orthorhombic KLuF4 (potassium lutetium tetrafluoride) (Pmma) by ML-DFT (r2SCAN) => electronic permittivity 2.12
monoclinic Ag2MgSiS4 (Pc), neutral S vacancy, in the sulfur-rich limit by ML-HSE06+D3 => defect formation energy 2.71 eV